Properties predicted by machine learning for known or invented materials (not calculations)

- interface of β-Ga2O3 with β-(In0.25Ga0.75)2O3 (substrate: β-Ga2O3(001)): an ML model of a dielectric-dependent hybrid + spin-orbit coupling (remark: this method failed a lab check) hole barrier from the first layer into the second -0.12 eV